Estimates for ideal, clean interfaces

According to ML-r2SCAN+rVV10, Fm-3m LaBi(100) on Fd-3m MgSc2S4(100) (remark: this method failed a lab check: work of separation) has a work of separation of 0.7 J/m².
At the ML-r2SCAN+rVV10 level, LuTaO4(010) (P2/c) covered by TaN(10-10) (P-62m) (remark: this method failed a lab check: work of separation) shows a work of separation of 1.96 J/m².
According to ML-r2SCAN+rVV10, Rb2S3(110) (Cmc21) covered by Cr2AlC(0001) (P63/mmc) (remark: this method failed a lab check: work of separation) has a work of separation of 1.82 J/m².
At the ML-r2SCAN+rVV10 level, OsSi(100) (P213) covered by Nb(110) (Im-3m) (remark: this method failed a lab check: work of separation) shows a work of separation of 5.25 J/m².
According to ML-r2SCAN+rVV10, CsPbBr3(110) (Pm-3m) covered by ZrSiS(001) (P4/nmm) (remark: this method failed a lab check: work of separation) has a work of separation of 0.25 J/m².
At the ML-r2SCAN+rVV10 level, O-terminated PtCoO2(01−11) with a Ce(111) overlayer (remark: this method has passed no lab check, and failed one on pairs that react) shows a work of separation of 4.1 J/m².
At the ML-r2SCAN+rVV10 level, polar orthorhombic hafnia-structured ZrO2(210) with a Ba(110) overlayer (remark: this method failed a lab check: a work of adhesion's change between two substrates) shows a work of separation of 1.26 J/m².
At the ML-r2SCAN+rVV10 level, LaCd(100) (Pm-3m) covered by Co2Si(100) (Pnma) shows a work of separation of 3.95 J/m².
According to ML-r2SCAN+rVV10, Ta2O5(100) with a Re(0001) overlayer (remark: this method failed a lab check: a work of adhesion's change between two substrates) has a work of separation of 1.3 J/m².
At the ML-r2SCAN+rVV10 level, B13C2(0001) (R-3m) covered by BaMoO3(100) (Pm-3m) shows a work of separation of 3.05 J/m².
According to ML-r2SCAN+rVV10, P6/mmm TiB2(10-12) on Fm-3m MgO(100) (remark: this method failed a lab check: work of separation) has a work of separation of 1.9 J/m².
At the ML-r2SCAN+rVV10 level, SrZnO2(001) (Pnma) covered by SiSe2(100) (Ibam) shows a work of separation of 0.26 J/m².